ML-r2SCAN predicts that orthorhombic Ir5Mo3 (Pmm2, No. 25) has a −ε′/ε″ (633 nm) of 0.00.
ML-r2SCAN predicts that monoclinic Er3Mg2Pd4 (C2/m, No. 12) has a −ε′/ε″ (633 nm) of 0.64.
ML-r2SCAN gives tetragonal Sc5Ag4Al (P4/mmm, No. 123) a −ε′/ε″ (633 nm) of 0.24.
ML-r2SCAN gives hexagonal Sr2Ta5O9 (P6_3mc, No. 186) a −ε′/ε″ (633 nm) of 0.00.